Estimates, from a fitted model

For each compound: ML-estimated band gap energy [eV]; ML-estimated melting temperature [K]
In0.94Ga0.06As 0.46 1100
Sr3Sc2Cu2Se2O5 2.8 1800
Tl2CdSnTe3.75Se0.25 0.66 900
B0.94Ga1.06O3 5.9 1500
KNi2TaTe4 0.55 1100
Cd0.2Zn0.8Ga2S4 (I-4) 3.5 1400
KGePS5 3.0 830
InAg0.1Cu0.9S2 1.5 1300
ZnGa4Sb4Se 0.9 1100
Co2BiAs3 0.25 1200
Rb2Te0.25C0.75F6 5.8 630
Ag2.8Bi0.2AsSe3 1.6 730
K3C0.97Ag0.03O3F 4.5 1000
La4Si3S6O6 4.2 1700
Mn3Hg2O8 1.6 1400
Li2ZrS3 2.6 1400
C0.95B0.05 3.2 2100
LaSe0.15S1.85 2.4 1700
AgZnInS3 2.3 1300
Na2Al2GeSe6 2.8 930
Cs0.4Rb0.6SnI3 1.5 660
KVPbO4 3.1 1100
Ca2ZnSeO6 (C2/m) 4.3 1500
Mn0.9Zn0.1SiN2 3.7 1900